1. Sr4Ag2Ge2Se3S5 in No. 2: ML-r2SCAN meta-GGA average electron effective mass 0.55 m_0
2. SrTl2Se2 in No. 166: ML-r²SCAN+rVV10 average electron effective mass 0.44 m_0
3. barium bismuthate in No. 14: ML-r²SCAN+U average electron effective mass 0.31 m_0
4. Tl2NaAlO4 in P2/m: ML-r2SCAN meta-GGA average electron effective mass 0.43 m_0
5. SrLaMnAlO6 in No. 216: ML-r²SCAN+rVV10 average electron effective mass 0.81 m_0
6. SrMn(AlO3)2 in No. 148: ML-r²SCAN+U average electron effective mass 7.5 m_0
7. K2B2(Ti2O4)3·2H2O in No. 14: ML-r²SCAN+U+rVV10 average electron effective mass 6.8 m_0
8. Te2FeCr3O8 in No. 166: ML-r²SCAN+U average electron effective mass 4.1 m_0
9. Rb3Na3Th2Pb4S12 in C2/m: ML-r²SCAN+rVV10 average electron effective mass 0.76 m_0
10. MoCl2OF6 in No. 62: ML-r²SCAN+rVV10 average electron effective mass 14.7 m_0
11. TaGe15RhPb3O40 in No. 2: ML-r²SCAN+rVV10 average electron effective mass 0.35 m_0
12. ZnB2Se4 in No. 82: ML-r²SCAN+rVV10, without spin-orbit coupling, over all directions average electron effective mass 0.45 m_0